Surrogate-model predictions

- diplatinum silicide (101) grown on TaNi₂ (001): ML-predicted r2SCAN+rVV10 work of separation (WoS) 3.69 J/m²
- cubic tantalum nitride (100) grown on Cu₂HgGeS₄ (103): ML-predicted r2SCAN+rVV10 (remark: this method failed a lab check: work of separation) work of separation (WoS) 1.58 J/m²
- Hf₅Te₄ (100) grown on sodium tetrafluoroaluminate (010): ML-predicted r2SCAN+rVV10 (remark: this method failed a lab check: work of separation) work of separation (WoS) 0.19 J/m²
- P-42m AgIn5Se8(001) on I4/mmm Ba3In2O6(001): ML-predicted r2SCAN+rVV10 work of separation (WoS) 0.45 J/m²
- Fm-3m HfB12(111) on P63/mmc Os(0001): ML-predicted r2SCAN+rVV10 work of separation (WoS) 6.48 J/m²
- Zn(0001) on TiSi2(111) (C54 structure): ML-predicted r2SCAN+rVV10 (remark: this method has passed no lab check, and failed one on pairs that react) interfacial cleavage energy 1.41 J/m²
- P63/mmc AlTi4N3(0001) on F-43m CdTe(110): ML-predicted r2SCAN+rVV10 (remark: this method failed a lab check: work of separation) work of separation (WoS) 2.15 J/m²
- molybdenum monocarbide (101̄0) grown on BST50 (110) [perovskite (100)]: ML-predicted r2SCAN+rVV10 (remark: this method failed a lab check: work of separation) work of separation (WoS) 1.33 J/m²
- Ti₂AlC (0001) grown on germanium (110): ML-predicted r2SCAN+rVV10 (remark: this method failed a lab check: work of separation) work of separation (WoS) 3.66 J/m²
- SrCaGe (001) grown on lanthanum oxyfluoride (101): ML-predicted r2SCAN+rVV10 work of separation (WoS) 0.72 J/m²
- iridium monosilicide (010) grown on copper aluminum ditelluride (103): ML-predicted r2SCAN+rVV10 (remark: this method failed a lab check: work of separation) work of separation (WoS) 1.61 J/m²
- Pm-3m Ba3SnO(100) on Fm-3m Cu(100): ML-predicted r2SCAN+rVV10 work of separation (WoS) 1.75 J/m²
- strontium metaantimonate (112̄0) grown on cubic hafnium oxide (111): ML-predicted r2SCAN+rVV10 work of separation (WoS) 1.91 J/m²
- Be(0001) on TiSi2(111) (C54 structure): ML-predicted r2SCAN+rVV10 (remark: this method has passed no lab check, and failed one on pairs that react) interfacial cleavage energy 1.94 J/m²
- TmAu (111) grown on YCu₅ (112̄1): ML-predicted r2SCAN+rVV10 work of separation (WoS) 2.68 J/m²
- ruthenium aluminide (110) bonded to tantalum hemicarbide (011̄1): ML-predicted r2SCAN+rVV10 (remark: this method has passed no lab check, and failed one on pairs that react) interfacial cleavage energy 4.34 J/m²
- gold (001) bonded to pentatungsten trisilicide (101): ML-predicted r2SCAN+rVV10 (remark: this method has passed no lab check, and failed one on pairs that react) interfacial cleavage energy 3.05 J/m²
- tantalum monoboride (010) grown on tin (110): ML-predicted r2SCAN+rVV10 work of separation (WoS) 3.46 J/m²
- Pnma ZrGe(001) on P6/mmm LaGa2(0001): ML-predicted r2SCAN+rVV10 work of separation (WoS) 2.04 J/m²
- tantalum disulfide (0001) grown on CuAu₃ (110): ML-predicted r2SCAN+rVV10 work of separation (WoS) 1.25 J/m²
- FeAl₆ (100) grown on cubic gallium nitride (110): ML-predicted r2SCAN+rVV10 (remark: this method failed a lab check: work of separation) work of separation (WoS) 2.26 J/m²
- P63/mmc Ti2InN(0001) on P6/mmm SrAg5(10-10): ML-predicted r2SCAN+rVV10 work of separation (WoS) 2.85 J/m²
- indium (101) grown on BST50 (100) [perovskite (110)]: ML-predicted r2SCAN+rVV10 (remark: this method failed a lab check: work of separation) work of separation (WoS) 0.76 J/m²
- Ba₃As₂O₈ (0001) grown on MgB₉N (0001): ML-predicted r2SCAN+rVV10 work of separation (WoS) 0.79 J/m²
- Nb₅Te₄ (110) grown on osmium (0001): ML-predicted r2SCAN+rVV10 work of separation (WoS) 2.34 J/m²
- body-centered cubic tungsten (100) grown on sodium (100): ML-predicted r2SCAN+rVV10 work of separation (WoS) 1.27 J/m²
- AlInP₂ (001) [zincblende (100)] grown on BST50 (110) [perovskite (100)]: ML-predicted r2SCAN+rVV10 work of separation (WoS) 1.2 J/m²
- titanium nitride (001) bonded to lithium oxide (111): ML-predicted r2SCAN+rVV10 (remark: this method failed a lab check: a work of adhesion's change between two substrates) interfacial cleavage energy 0.86 J/m²
- Ni₃Sn₄ (201̄) grown on Mo₃Al₂C (110): ML-predicted r2SCAN+rVV10 work of separation (WoS) 3.01 J/m²
- actinium dihydride (111) grown on niobium ditelluride (201̄): ML-predicted r2SCAN+rVV10 work of separation (WoS) 1.2 J/m²
- Pnma PtSi(100) on P63mc CuI(10-10): ML-predicted r2SCAN+rVV10 (remark: this method failed a lab check: work of separation) work of separation (WoS) 0.89 J/m²
- Cmc21 Al4CO4(110) on R-3c TeO3(10-11): ML-predicted r2SCAN+rVV10 work of separation (WoS) 2.56 J/m²